Surrogate-model predictions

We ran surrogate HSE06 on a pair made of a Si-on-N antisite defect and Y on the Si site in β-trisilicon tetranitride and found that its binding energy of the complex (positive if bound) for neutral defects is 3.59 eV. When interstitial Na next to interstitial Si in alpha-quartz SiO2 (space group P3221) is calculated with ML-predicted HSE06 (remark: shallow levels aren't counted), the donor level (+/0) above E_v is 4.97 eV. We ran ML-r²SCAN on diffusion of interstitial Ni in tetragonal strontium titanium oxide (charge state +2) and found that its migration barrier is 1.97 eV. When a pair made of I on the O site and Mn on the In site in indium gallium zinc oxide (space group P2/m, No. 10) (compositionally ordered alloy) is calculated with ML-estimated HSE06 (remark: shallow levels aren't counted), the double donor level (2+/+) above E_v is 0.59 eV.